Machine-learning estimates (not first-principles results)

When Zn3InAlO6 in R3m, #160 is calculated with ML-r2SCAN, the energy of formation is -2.06 eV/atom.
When a Ca dopant on an Y site (Ca_Y) in Y2MgSe4 in C2/m, #12 is calculated with ML-r2SCAN+rVV10 with HSE06 band edges (remark: further charges may be stable), the transition level above valence band (0/-1) is 0.21 eV.
We ran ML-r2SCAN+rVV10 on CaUHBr6Cl in Cmcm, #63 and found that its energy of formation is -1.62 eV/atom.
We ran ML-r2SCAN on a-Si0.91Al0.09O0.42N1.02 (remark: a learned potential made the glass) and found that its static dielectric constant is 7.6.
When ordered Sr2Si0.125Ge0.875Te0.5Se3.5 in P21/m, #11 is calculated with ML-r2SCAN+rVV10, the mean electron mass is 0.58 m_e.
We ran ML-HSE06 on BaSrSiO4 in Pnma and found that its predicted band gap is 6.33 eV.
We ran ML-HSE06+SOC on the junction between SiSn (3.125% Sn) and Al0.125Ga0.875As0.9375Sb0.0625, coherently strained to (001)-oriented In0.0625Ga0.9375As (remark: this method failed a lab check) and found that its hole barrier from the first layer into the second is -0.04 eV.
We ran ML-r2SCAN on La6MgGe2S14 in P3 and found that its mean electron mass is 1.08 m_e.
When a Cl dopant on an O site (Cl_O) in Ca3Al3USi2O14 in P321, #150 is calculated with ML-r2SCAN with HSE06 band edges (remark: further charges may be stable), the transition level above valence band (+1/0) is 3.09 eV.
When RhAg2Zn5 in I4/mmm, #139 is calculated with ML-r2SCAN, the plasma frequency is 6.33 eV.
When InAs0.625P0.375/In0.3125Ga0.6875Sb on GaSb(001) is calculated with ML-HSE06+SOC (remark: this method failed a lab check), the electron barrier from the first layer into the second is 0.60 eV.
When LaAgIn in P-62m, #189 is calculated with ML-r2SCAN, the bulk modulus is 63 GPa.
When the (110) surface of Ca2CoNbO6 in Cm is calculated with ML-r2SCAN, the surface energy is 1.29 J/m2.
When Zr20Ti3MnN24 in P-3m1, #164 is calculated with ML-r2SCAN, the mean linear thermal expansion at 300 K is 7.5 ppm/K.
We ran ML-HSE06 on the Y vacancy (V_Y) in Nd2Y4O9 in Pbam, #55 (remark: further charges may be stable; 4f levels left out) and found that its transition level above valence band (+1/0) is 1.15 eV.
When Cd8Zn23MnO32 in P-42m, #111 is calculated with ML-HSE06, the predicted band gap is 1.13 eV.